Surrogate-model predictions.

Within ML-DFT-r2SCAN, Pd3Sb (I4/mmm) is found to have an E_f of -0.38 eV/atom.